Estimates for ideal, clean interfaces

BaS<sub>3</sub>(100) (P-42<sub>1</sub>m)/CaZn<sub>2</sub>P<sub>2</sub>(0001) (P-3m1) junction by ML-estimated r²SCAN+rVV10 -> interface separation energy 0.64 J m-2